Learned estimates of DFT results for possibly hypothetical materials (not calculations).

amorphous SiO$_{2}$/HfO$_{2}$ with a mixed-oxide dipole layer (75% La, 25% C) by ML-r2SCAN (remark: a learned potential made the glass; this method failed a lab check; the HfO2 is largely crystalline) -> threshold shift -0.62 V
amorphous SiO$_{2}$/HfO$_{2}$ with a mixed-oxide dipole layer (75% Yb, 25% Pb) by ML-r2SCAN (remark: a learned potential made the glass; this method failed a lab check; the HfO2 is largely crystalline) -> threshold shift -0.45 V